compound  space group  system  functional  remark  result
Sr3Al2O6  R-3  (0001) surface, from the bulk band edges  ML-HSE06 hybrid DFT  -  ionization energy 5.4 eV
monoclinic SrSiP₂  #5  -  ML-optB86b-vdW  -  formation energy -0.8 eV per atom
Ge/In₀.₁₂₅Al₀.₈₇₅As₀.₆₈₇₅Sb₀.₃₁₂₅ heterojunction on a (001) InP substrate  -  -  ML-HSE06+SOC  this method failed a lab check  electron barrier from the first layer into the second 0.6 eV
cubic magnesium ditelluride (MgTe₂)  #205  carbon substituting for tellurium (CTe), in the growth that favours it most  ML-r2SCAN+rVV10 with HSE06 band edges  further charges may be stable  formation energy with Fermi level in mid gap 4.4 eV
tetragonal FrBa₃AsS₄Cl₅  #140  -  ML-r2SCAN+rVV10  -  hole mass 5 m_e
Sr2Ca4Ti6Nb9Zn4  P-4m2  -  ML-r2SCAN meta-GGA  -  shear modulus 23 GPa
orthorhombic Sc₃GeS₂  #71  (105) slab  ML-r2SCAN meta-GGA  -  work function 3.2 eV
Be(10-11) contact on AgLaOS(001), coincidence cell 2  -  -  ML-r2SCAN+rVV10 with HSE06 band edges  this method failed a lab check  electron barrier 1.9 eV
damiaoite (PtIn₂)  -  In–Pt exchange defect, charge: 0  ML-r2SCAN meta-GGA  -  energy to exchange two nearby atoms 2.7 eV
CdCaPF  P4/nmm  -  ML-r2SCAN meta-GGA  -  static dielectric constant 21
a-(SiO₂)₀.₈₆₄(P₂O₅)₀.₀₉₇(B₂O₃)₀.₀₄  -  -  ML-r2SCAN+rVV10  a learned potential made the glass  density 2.2 g/cm³
monoclinic Hf-Zn-Ga compound HfZnGa  #12  (110) slab  ML-r2SCAN meta-GGA  -  surface energy 1.6 J/m²